Values estimated by a neural network for real and hypothetical materials:

At the ML-HSE06 with spin-orbit coupling where it matters, over all directions level, GaSi6P (space group R3m) shows an effective mass of electrons of 0.31 m_0.